crystal, space group, theory, result
F4 O9 Sb2 Te1 Ti2, No. 7, ML-r²SCAN+rVV10 shifted to the HSE06 gap, Abbe number 22.4
CaMg3Nb5, P3m1, ML-r²SCAN, plasmonic quality −ε1/ε2 at 633 nm 0.23
Au1 Mg1 Si2 Zr1, No. 119, ML-r²SCAN, interband ε2 (0.5 eV) 32.4
Mo1 N6 Zr3, No. 62, ML-r²SCAN, electronic polarisability 21.7 Å³ per formula unit
Cr1 Ho2 O6, No. 147, ML-r²SCAN+U, Young's modulus 127 GPa
SrFeBi2, P4/nmm, ML-r²SCAN+rVV10, estimated band gap with spin-orbit coupling 0.00 eV
Ba2 Ge2 Se5, No. 14, ML-r²SCAN+rVV10 shifted to the HSE06 gap, onset of direct absorption at 10 per μm 2.81 eV
Al1 As1 Cs1 La1 O14, No. 65, ML-r²SCAN, hydrostatic bulk modulus 34 GPa